Estimated by a model fitted to DFT

ML-estimated HSE06 run on orthorhombic Si2N2O, one Al atom in place of a host Si atom and Be at a site normally held by Si on neighbouring sites finished: binding energy (positive if they attract) (Al_Si(-1) + Be_Si(-1) → Al_Si–Be_Si(-2)) = -0.23 eV
ML-predicted HSE06 run on monoclinic HfO2 (P21/c), Cu_Hf substitution paired with interstitial lithium finished: defect-pair binding energy for Cu_Hf(-1) + Li_i(+1) → Cu_Hf–Li_i(0) = 1.24 eV
estimated HSE06 run on wurtzite BeO (P63mc), vacant Be site next to a single Cu atom replacing Be finished: stabilization energy of the pair in Cu_Be(-1) + v_Be(-2) → Cu_Be–v_Be(-3) = -0.99 eV
ML-predicted HSE06 run on θ-Al2O3, W in interstitial configuration in charge state +4 finished: migration enthalpy = 1.89 eV
estimated HSE06 run on HfZrO4 (Pc), substitutional Na on the Zr site adjacent to the Mg-on-Hf substitution, an ordered alloy finished: fixed-charge binding energy (q = -1) = 1.41 eV
estimated HSE06 run on cubic Sc2O3, niobium on the scandium site paired with substitutional tellurium on the oxygen sublattice finished: pair binding energy (Nb_Sc(+1) + Te_O(0) → Nb_Sc–Te_O(+1)) = 0.74 eV
ML-predicted HSE06 run on tetragonal SrTiO3 (I4/mcm), Al on Ti's site next to Zn on Sr's site (remark: shallow levels aren't counted) finished: transition level below conduction band (+1/-1) = 2.89 eV
ML-predicted HSE06 run on wurtzite GaN (P63mc), carbon atom at an interstitial site beside magnesium at a gallium site finished: complex binding energy, Mg_Ga(-1) + C_i(+1) → Mg_Ga–C_i(0) = 0.99 eV
ML-HSE06 run on beta-Si3N4, interstitial Si adjacent to an interstitial O atom (remark: shallow levels aren't counted) finished: ε(-2/-4) − E_V = 5.47 eV
ML-predicted HSE06 run on YF3 (Pnma), +2 state of interstitial Be, orthorhombic finished: migration energy = 0.87 eV
ML-predicted HSE06 run on hafnon, HfSiO4, nearest-neighbor pair of substitutional Sn on the Si sublattice and P on the O site (remark: shallow levels aren't counted) finished: ε(+7/+5) − E_V = 0 eV
surrogate HSE06 run on crystalline InGaZnO4, with Ga and Zn ordered in rows, As on the In sublattice and a single In vacancy on neighbouring sites finished: binding energy for E_F pinned at mid-gap = 2.45 eV
estimated HSE06 run on 4H-SiC, F_C substitution paired with substitutional S on the C sublattice finished: association energy for F_C(+1) + S_C(0) → F_C–S_C(+1) = 1.61 eV
estimated HSE06 run on zinc-blende GaSb, F occupying one Sb site paired with interstitial Cl at nearest-neighbour distance finished: binding energy of the complex formed via F_Sb(0) + Cl_i(+1) → F_Sb–Cl_i(+1) = 1.5 eV
estimated r2SCAN run on CdTe, diffusing Ge interstitials with charge +2, zinc-blende finished: migration barrier = 0.79 eV
ML-HSE06 run on c-BAs, substitutional sodium on the boron sublattice next to a fluorine atom at an interstitial site (remark: shallow levels aren't counted) finished: charge transition level (-1/-2) below the conduction band minimum = 0.49 eV